Approximate values: calculated results with some random noise added.

Density functional theory with approximate r2SCAN+rVV10 with HSE06 band edges puts the conduction band lineup (Y2SiO5 measured from InGaSb2) for Y2SiO5(20-1) (C2/c)/InGaSb2(100) (P-4m2) [zincblende (110)] at about 3.2 eV.
With the approximate r2SCAN+rVV10 with HSE06 band edges functional, the conduction band lineup (Ga4GeO8 measured from PbS) for Ga4GeO8(001) (C2/m)/PbS(100) (Fm-3m) works out to about -0.92 eV.
The table lists the approximate r2SCAN+rVV10 with HSE06 band edges conduction band lineup (MoS2 measured from ZnSe) for MoS2(0001) (P6_3/mmc)/ZnSe(110) (F-43m) as -0.83 eV.
The predicted conduction band lineup (GdScO3 measured from BiVO4) for GdScO3(110) (Pnma)/BiVO4(010) (Pbcn) (remark: 4f levels left out), using approximate r2SCAN+rVV10 with HSE06 band edges, is 3.2 eV.
Checked the approximate r2SCAN+rVV10 with HSE06 band edges conduction band lineup (InGaO3 measured from LaYO3) for InGaO3(0001) (P6_3/mmc)/LaYO3(110) (Pnma) and got -4.2 eV.
Next is MgO(100) (Fm-3m)/Ge2Sb2Te5(0001) (P-3m1), where approximate r2SCAN+rVV10 with HSE06 band edges puts the conduction band lineup (MgO measured from Ge2Sb2Te5) at about 4.94 eV.
Our approximate r2SCAN+rVV10 with HSE06 band edges estimate of the conduction band lineup (Zr3GeO8 measured from K2PtCl6) for Zr3GeO8(001) (I-42m)/K2PtCl6(100) (Fm-3m) is about 1.97 eV.
Method: approximate r2SCAN+rVV10 with HSE06 band edges; property: conduction band lineup (RuP2 measured from LaAlO3); structure: RuP2(010) (Pnnm)/LaAlO3(11-20) (R-3c); value: -2.37 eV.
According to approximate r2SCAN+rVV10 with HSE06 band edges, the conduction band lineup (PbTe measured from Rb2CaH4) for PbTe(100) (Fm-3m)/Rb2CaH4(001) (I4/mmm) equals -2.30 eV.
Within approximate r2SCAN+rVV10 with HSE06 band edges, the conduction band lineup (AlSb measured from BP) for AlSb(110) (F-43m)/BP(110) (F-43m) comes to about 0.00 eV.
Entry for SrTiO3(110) (Pm-3m)/GdTaO4(001) (P2/c) (remark: 4f levels left out): approximate r2SCAN+rVV10 with HSE06 band edges conduction band lineup (SrTiO3 measured from GdTaO4) = -1.27 eV.
Note that the approximate r2SCAN+rVV10 with HSE06 band edges conduction band lineup (Si3Ge measured from Pb2ZrTiO6) for Si3Ge(210) (P-4m2) [diamond structure (310)]/Pb2ZrTiO6(100) (I4mm) [perovskite (110)] is 0.23 eV.
For P63mc ZnO(11-20) on Cmcm InVO4(011), the approximate r2SCAN+rVV10 with HSE06 band edges conduction band lineup (ZnO measured from InVO4) is -0.8 eV.
Approximate r2SCAN+rVV10 with HSE06 band edges puts the conduction band lineup (ZnSnAs2 measured from SnF3) for I-42d ZnSnAs2(100) on Fm-3m SnF3(100) at -0.97 eV.
Approximate r2SCAN+rVV10 with HSE06 band edges puts the conduction band lineup (HfO2 measured from Sc2O3) for HfO2(100) (P4_2/nmc)/Sc2O3(110) (Ia-3) at 0.46 eV.
In approximate r2SCAN+rVV10 with HSE06 band edges, the conduction band lineup (InAs measured from HfO2) associated with InAs(110) (F-43m)/HfO2(110) (Fm-3m) is about -2.63 eV.
The table lists the approximate r2SCAN+rVV10 with HSE06 band edges conduction band lineup (SrO2 measured from Y2Ge2O7) for SrO2(001) (I4/mmm)/Y2Ge2O7(001) (P4_32_12) as 0.27 eV.
